the ZnO (000-1)–TiRu interface was studied in ML-r²SCAN with HSE06 band edges (remark: this method failed a lab check), where its barrier height Φ_Bp equals 2.31 eV.
Within ML-r²SCAN with HSE06 band edges, the AlN (0001)–TaB2 interface (remark: this method failed a lab check) is found to have a barrier height Φ_Bp of 2.88 eV.
the Si (110)–ScCu interface was studied in ML-r²SCAN with HSE06 band edges (remark: this method failed a lab check), where its barrier height Φ_Bp equals 0.85 eV.
Within ML-r²SCAN with HSE06 band edges, the H-terminated diamond (001)–Pd2As interface (remark: this method failed a lab check) is found to have a barrier height Φ_Bp of 0.37 eV.